Estimates for ideal, clean interfaces

I4/mcm CuAl2(110) on P-6m2 GaSe(0001); estimated r²SCAN+rVV10 (remark: this method failed a lab check: work of separation); work per unit area to separate the interface into two free surfaces 0.36 J/m²
ZnSnAs₂(110) with an Y₃TaO₇(100) overlayer; estimated r²SCAN+rVV10; work per unit area to separate the interface into two free surfaces 0.71 J/m²
Au(111) on MgF2(101) (rutile structure); estimated r²SCAN+rVV10 (remark: this method failed a lab check: a work of adhesion's change between two substrates); reversible work per unit area to separate the interface into two free surfaces 0.46 J/m²
La(001)/HfSiO₄(101); estimated r²SCAN+rVV10 (remark: this method failed a lab check: a work of adhesion's change between two substrates); reversible work per unit area to separate the interface into two free surfaces 1.83 J/m²
NaBr(100) with a Ca₃SnO(100) overlayer; estimated r²SCAN+rVV10; work per unit area to separate the interface into two free surfaces 0.43 J/m²
C2/m Nb2Se(001) on P6222 NbGe2(10-10); estimated r²SCAN+rVV10; work per unit area to separate the interface into two free surfaces 1.89 J/m²
Nb(110) with a Co₂Si(101) overlayer; estimated r²SCAN+rVV10; work per unit area to separate the interface into two free surfaces 5.23 J/m²
Pm-3m TbZn(110) on C2/m TaAs2(20-1); estimated r²SCAN+rVV10; work per unit area to separate the interface into two free surfaces 2.61 J/m²
Rh(111) with a Na(100) overlayer; estimated r²SCAN+rVV10; work per unit area to separate the interface into two free surfaces 1.67 J/m²
ferroelectric orthorhombic HfO₂(100) with a V₂AlC(0001) overlayer; estimated r²SCAN+rVV10 (remark: this method failed a lab check: work of separation); work per unit area to separate the interface into two free surfaces 2.55 J/m²
TbAs(100) with a PtGe₂(101) overlayer; estimated r²SCAN+rVV10; work per unit area to separate the interface into two free surfaces 1.35 J/m²
OsSi(110) with a MgSb₂O₆(001) overlayer; estimated r²SCAN+rVV10; work per unit area to separate the interface into two free surfaces 3.78 J/m²
TeO₃(10-11) with a WP₂(010) overlayer; estimated r²SCAN+rVV10 (remark: this method failed a lab check: work of separation); work per unit area to separate the interface into two free surfaces 3.42 J/m²
BaTe(100) with a Ta₂B(001) overlayer; estimated r²SCAN+rVV10 (remark: this method failed a lab check: work of separation); work per unit area to separate the interface into two free surfaces 1.17 J/m²
cubic NbN(100) with an YRh₂(110) overlayer; estimated r²SCAN+rVV10; work per unit area to separate the interface into two free surfaces 2.69 J/m²
Cd(0001)/SrO(110); estimated r²SCAN+rVV10 (remark: this method failed a lab check: a work of adhesion's change between two substrates); reversible work per unit area to separate the interface into two free surfaces 1.07 J/m²